Surrogate-model predictions

compound, theory, remark, work of separation [J/m²]
IrSi(101) (Pnma) on HfS2(0001) (P-3m1), surrogate r2SCAN+rVV10, this method failed a lab check: work of separation, 0.4
LaCuO3(01-12) (R-3c) on SnSe(010) (Cmcm), surrogate r2SCAN+rVV10, this method failed a lab check: work of separation, 1.7
VN(100) (Fm-3m) on TmOI(001) (P4/nmm), surrogate r2SCAN+rVV10, this method failed a lab check: work of separation, 0.4
Ru5Si3(010) (Pbam) on KLaS2(10-11) (R-3m), surrogate r2SCAN+rVV10, this method failed a lab check: work of separation, 1.2
TiN(100) (Fm-3m) on Gd3Ga5O12(110) (Ia-3d), surrogate r2SCAN+rVV10, this method failed a lab check: work of separation, 1.7
I4/m Ti4O5(100) on C2/m Ni3Sn4(20-1), surrogate r2SCAN+rVV10, -, 2.3
Nb5B6(010) (Cmmm) on Ir3Si(001) (I4/mcm), surrogate r2SCAN+rVV10, -, 5.5
BaBiO3(111) (C2/m) on CdSe(110) (F-43m), surrogate r2SCAN+rVV10, -, 0.8
Ag(001)/bixbyite-structured Y2O3(110) stack, surrogate r2SCAN+rVV10, this method failed a lab check: a work of adhesion's change between two substrates, 0.9
Pm-3m YMg(100) on Pnma GdGaO3(001), surrogate r2SCAN+rVV10, this method failed a lab check: work of separation, 2.7
P-3m1 TiSe2(0001) on P-3m1 Mg3Sb2(0001), surrogate r2SCAN+rVV10, this method failed a lab check: work of separation, 0.7
P63/mmc Ti2AlN(0001) on P21/c Ba2Bi2O5(100), surrogate r2SCAN+rVV10, this method failed a lab check: work of separation, 2.7